amorphous Se49Ge23Sb16S12 | an ML model of a learned potential | density 4.37 g/cm³
amorphous Y57Si43 oxynitride with 8% N | an ML model of a learned potential | density 4.16 g/cm³
amorphous Sb7As7Se86 | an ML model of a learned potential | density 4.33 g/cm³
amorphous Ta2O5-Y2O3-Sc2O3 (molar ratio 78:13:9) | an ML model of a learned potential | density 6.09 g/cm³
amorphous Si94La6 oxynitride with 24% N | an ML model of a learned potential | density 2.74 g/cm³
amorphous Sb57Al43 oxynitride with 21% N | an ML model of a learned potential | density 4.48 g/cm³
amorphous Si0.55Sr0.3Y0.15O0.88N0.5 | an ML model of a learned potential | density 3.72 g/cm³
amorphous Si0.41Y0.42La0.17O1.18N0.35 | an ML model of a learned potential | density 4.57 g/cm³